A fitted model's guesses (not first-principles results):

[ML-HSE06 + spin-orbit coupling] AlxGa1−xSb (x = 0.625)/AlAs1−xSbx (x = 0.625), coherently strained to (001)-oriented GaSb (remark: this method failed a lab check): valence band discontinuity ΔEv (positive if higher in Al0.625Ga0.375Sb) = 0.30 eV
[ML-HSE06 + spin-orbit coupling] Al0.0625Ga0.9375Sb/Zn0.9375Cd0.0625Te on InP(110) (remark: this method failed a lab check): valence band discontinuity ΔEv (positive if higher in Al0.0625Ga0.9375Sb) = 0.81 eV
[ML-HSE06 + spin-orbit coupling] GaAs/Al0.5625Ga0.4375As0.375Sb0.625 on GaAs(001) (remark: this method failed a lab check): valence band discontinuity ΔEv (positive if higher in GaAs) = -0.57 eV
[ML-HSE06 + spin-orbit coupling] AlAs0.625Sb0.375/In0.25Al0.75As on In0.375Al0.625As(001) (remark: this method failed a lab check): valence band discontinuity ΔEv (positive if higher in AlAs0.625Sb0.375) = 0.35 eV
[ML-HSE06 + spin-orbit coupling] Al0.875Ga0.125P0.6875Sb0.3125/In0.25Al0.75As0.75P0.25, coherently strained to (001)-oriented In0.375Al0.625As (remark: this method failed a lab check): valence band discontinuity ΔEv (positive if higher in Al0.875Ga0.125P0.6875Sb0.3125) = 0.30 eV
[ML-HSE06 + spin-orbit coupling] CdSe/Zn0.0625Mg0.9375S0.4375Te0.5625, coherently strained to (110)-oriented CdSe0.5Te0.5 (remark: this method failed a lab check): valence band discontinuity ΔEv (positive if higher in CdSe) = -0.01 eV
[ML-HSE06 + spin-orbit coupling] CdS0.875Te0.125/In0.6875Al0.3125As on InP(001) (remark: this method failed a lab check): valence band discontinuity ΔEv (positive if higher in CdS0.875Te0.125) = -0.82 eV
[ML-HSE06 + spin-orbit coupling] InAs1−xPx (x = 0.875)/Hg0.4375Zn0.125Mg0.4375S0.75Te0.25, coherently strained to (001)-oriented InP (remark: this method failed a lab check): valence band discontinuity ΔEv (positive if higher in InAs0.125P0.875) = 0.28 eV
[ML-HSE06 + spin-orbit coupling] InxGa1−xAs (x = 0.5)/AlxGa1−xAs (x = 0.125), coherently strained to (001)-oriented GaAs (remark: this method failed a lab check): valence band discontinuity ΔEv (positive if higher in In0.5Ga0.5As) = 0.25 eV
[ML-HSE06 + spin-orbit coupling] AlAs/ZnS0.375Se0.625 on GaAs(001) (remark: this method failed a lab check): valence band discontinuity ΔEv (positive if higher in AlAs) = 0.59 eV
[ML-HSE06 + spin-orbit coupling] InxAl1−xP (x = 0.375)/AlAs1−xSbx (x = 0.0625), coherently strained to (001)-oriented In0.1875Al0.8125P (remark: this method failed a lab check): valence band discontinuity ΔEv (positive if higher in In0.375Al0.625P) = -0.51 eV
[ML-HSE06 + spin-orbit coupling] In0.25Al0.4375Ga0.3125N/AlN, coherently strained to (10−10)-oriented Al0.1875Ga0.8125N (remark: this method failed a lab check): valence band discontinuity ΔEv (positive if higher in In0.25Al0.4375Ga0.3125N) = 0.67 eV
[ML-HSE06 + spin-orbit coupling] InxGa1−xP (x = 0.4375)/AlAs1−xSbx (x = 0.9375), coherently strained to (001)-oriented GaSb (remark: this method failed a lab check): valence band discontinuity ΔEv (positive if higher in In0.4375Ga0.5625P) = -0.18 eV
[ML-HSE06 + spin-orbit coupling] In0.75Ga0.25As0.6875P0.3125/In0.125Al0.375Ga0.5Sb, coherently strained to (001)-oriented InP (remark: this method failed a lab check): valence band discontinuity ΔEv (positive if higher in In0.75Ga0.25As0.6875P0.3125) = -0.85 eV
[ML-HSE06 + spin-orbit coupling] ZnxCd1−xSe (x = 0.625)/In0.375Al0.625As0.875Sb0.125, coherently strained to (001)-oriented InP (remark: this method failed a lab check): valence band discontinuity ΔEv (positive if higher in Zn0.625Cd0.375Se) = -0.74 eV
[ML-HSE06 + spin-orbit coupling] In0.0625Al0.9375As0.0625P0.9375/InxGa1−xP (x = 0.375), coherently strained to (001)-oriented GaAs (remark: this method failed a lab check): valence band discontinuity ΔEv (positive if higher in In0.0625Al0.9375As0.0625P0.9375) = -0.39 eV
[ML-HSE06 + spin-orbit coupling] AlP/In0.4375Ga0.5625As0.8125P0.1875 on GaAs(110) (remark: this method failed a lab check): valence band discontinuity ΔEv (positive if higher in AlP) = -1.03 eV
[ML-HSE06 + spin-orbit coupling] In0.5Al0.1875Ga0.3125As/ZnSe1−xTex (x = 0.8125), coherently strained to (001)-oriented InP (remark: this method failed a lab check): valence band discontinuity ΔEv (positive if higher in In0.5Al0.1875Ga0.3125As) = -0.04 eV
[ML-HSE06 + spin-orbit coupling] InAs1−xPx (x = 0.75)/ZnxMg1−xS (x = 0.4375), coherently strained to (110)-oriented GaAs0.375Sb0.625 (remark: this method failed a lab check): valence band discontinuity ΔEv (positive if higher in InAs0.25P0.75) = 1.40 eV
[ML-HSE06 + spin-orbit coupling] In0.1875Al0.8125As0.0625Sb0.9375/InxAl1−xAs (x = 0.75), coherently strained to (001)-oriented GaSb (remark: this method failed a lab check): valence band discontinuity ΔEv (positive if higher in In0.1875Al0.8125As0.0625Sb0.9375) = 0.35 eV
[ML-HSE06 + spin-orbit coupling] InxGa1−xSb (x = 0.5625)/InxAl1−xSb (x = 0.625), coherently strained to (110)-oriented MgTe (remark: this method failed a lab check): valence band discontinuity ΔEv (positive if higher in In0.5625Ga0.4375Sb) = 0.17 eV
[ML-HSE06 + spin-orbit coupling] In0.5Al0.1875Ga0.3125As/In0.3125Ga0.6875As on InP(001) (remark: this method failed a lab check): valence band discontinuity ΔEv (positive if higher in In0.5Al0.1875Ga0.3125As) = -0.18 eV
[ML-HSE06 + spin-orbit coupling] MgS0.25Se0.75/AlAs0.3125Sb0.6875 on InP(001) (remark: this method failed a lab check): valence band discontinuity ΔEv (positive if higher in MgS0.25Se0.75) = -2.27 eV
[ML-HSE06 + spin-orbit coupling] AlP/In0.375Ga0.625As0.5625P0.4375, coherently strained to (001)-oriented GaAs (remark: this method failed a lab check): valence band discontinuity ΔEv (positive if higher in AlP) = -0.80 eV
[ML-HSE06 + spin-orbit coupling] In0.25Al0.75As0.75Sb0.25/In0.5Al0.5As0.3125P0.6875, coherently strained to (110)-oriented GaAs0.5625Sb0.4375 (remark: this method failed a lab check): valence band discontinuity ΔEv (positive if higher in In0.25Al0.75As0.75Sb0.25) = 0.45 eV
[ML-HSE06 + spin-orbit coupling] Si1−xGex (x = 0.90625)/Si1−xGex (x = 0.125), coherently strained to (001)-oriented Si0.25Ge0.75 (remark: this method failed a lab check): valence band discontinuity ΔEv (positive if higher in Si0.09375Ge0.90625) = 0.50 eV
[ML-HSE06 + spin-orbit coupling] In0.3125Ga0.6875As0.9375P0.0625/InxAl1−xP (x = 0.25), coherently strained to (001)-oriented GaAs (remark: this method failed a lab check): valence band discontinuity ΔEv (positive if higher in In0.3125Ga0.6875As0.9375P0.0625) = 0.92 eV
[ML-HSE06 + spin-orbit coupling] Si1−xGex (x = 0.15625)/Si0.9375Ge0.03125Sn0.03125, coherently strained to (001)-oriented Si0.875Sn0.125 (remark: this method failed a lab check): valence band discontinuity ΔEv (positive if higher in Si0.84375Ge0.15625) = 0.02 eV
[ML-HSE06 + spin-orbit coupling] GaSb/In0.4375Al0.5625As0.375P0.625, coherently strained to (001)-oriented In0.82Al0.18As (remark: this method failed a lab check): valence band discontinuity ΔEv (positive if higher in GaSb) = 1.03 eV
[ML-HSE06 + spin-orbit coupling] Si0.25Ge0.75/Zn0.5Cd0.5S0.9375Se0.0625 on Si(110) (remark: this method failed a lab check): valence band discontinuity ΔEv (positive if higher in Si0.25Ge0.75) = 1.86 eV
[ML-HSE06 + spin-orbit coupling] Al0.9375Ga0.0625As0.6875P0.3125/AlxGa1−xP (x = 0.375), coherently strained to (001)-oriented GaAs (remark: this method failed a lab check): valence band discontinuity ΔEv (positive if higher in Al0.9375Ga0.0625As0.6875P0.3125) = -0.12 eV
[ML-HSE06 + spin-orbit coupling] In0.8125Al0.1875As0.4375P0.5625/Zn0.875Mg0.125S0.0625Se0.9375, coherently strained to (001)-oriented GaAs (remark: this method failed a lab check): valence band discontinuity ΔEv (positive if higher in In0.8125Al0.1875As0.4375P0.5625) = 0.88 eV